Estimated by a model fitted to DFT

compound; functional; remark; work of separation [J/m²]
titanium dioxide (101) [P42/mnm] with a tetragonal tin dioxide (100) overlayer; estimated r²SCAN+rVV10; -; 2.1
rhombohedral sodium yttrium sulfide (10-14) with a cubic indium phosphide (110) overlayer; estimated r²SCAN+rVV10; -; 0.6
P6/mmm MgB2(10-11) on P42/mnm IrO2(101); estimated r²SCAN+rVV10; -; 3.7
β-NaN3 (01-12) with a hexagonal tungsten mononitride (10-12) overlayer; estimated r²SCAN+rVV10; this method failed a lab check: work of separation; 2.3